Surrogate-model predictions

Within ML-r2SCAN+rVV10, a film of NbP(103) on LiC(101) (remark: this method failed a lab check: work of separation) is found to have a work of interfacial separation of 0.78 J/m^2.
a film of YGe(111) on Li2O(111) was studied in ML-r2SCAN+rVV10 (remark: this method failed a lab check: work of separation), where its work of interfacial separation equals 0.72 J/m^2.
Within ML-r2SCAN+rVV10, a film of Pt2Te3(0001) on TiO2(101) [I4_1/amd] (remark: this method failed a lab check: work of separation) is found to have a work of interfacial separation of 0.33 J/m^2.
a film of Cu2SiS3(010) on ZrS2(0001) was studied in ML-r2SCAN+rVV10, where its work of interfacial separation equals 0.23 J/m^2.
a film of BaAg5(0001) on Mo2C(101) was studied in ML-r2SCAN+rVV10, where its work of interfacial separation equals 2.25 J/m^2.
Within ML-r2SCAN+rVV10, a film of PtSn2(111) on Zn3Mo2O9(001) (remark: this method failed a lab check: work of separation) is found to have a work of interfacial separation of 0.55 J/m^2.
P-3m1 TiSe2(0001) on P4/mmm FePt(101) was studied in ML-r2SCAN+rVV10, where its work of interfacial separation equals 1.03 J/m^2.
Within ML-r2SCAN+rVV10, P63/mmc Ru2B3(10-12) on Fm-3m Yb(111) is found to have a work of interfacial separation of 3.24 J/m^2.
Within ML-r2SCAN+rVV10, Fm-3m Yb(110) on P63/mcm Ti5Si3(10-11) is found to have a work of interfacial separation of 2.05 J/m^2.
a film of Pd(110) on Bi2Te3(0001) was studied in ML-r2SCAN+rVV10 (remark: this method failed a lab check: work of separation), where its work of interfacial separation equals 2.15 J/m^2.
a film of Bi3Se4(0001) on Ni2Ge(100) was studied in ML-r2SCAN+rVV10, where its work of interfacial separation equals 1.3 J/m^2.
Within ML-r2SCAN+rVV10, a film of NdGaO3(100) on BiAlO3(11-20) is found to have a work of interfacial separation of 3.15 J/m^2.
a film of LaRh2(111) on K2Se(111) was studied in ML-r2SCAN+rVV10 (remark: this method failed a lab check: work of separation), where its work of interfacial separation equals 1.03 J/m^2.
a film of BaSe3(001) on tetragonal HfO2(001) was studied in ML-r2SCAN+rVV10, where its work of interfacial separation equals 0.61 J/m^2.
a film of Sn(100) on GdScO3(110) was studied in ML-r2SCAN+rVV10 (remark: this method failed a lab check: work of separation), where its work of interfacial separation equals 0.62 J/m^2.
Within ML-r2SCAN+rVV10, Fm-3m ZrB12(110) on Pnnm In4Te3(010) (remark: this method failed a lab check: work of separation) is found to have a work of interfacial separation of 0.93 J/m^2.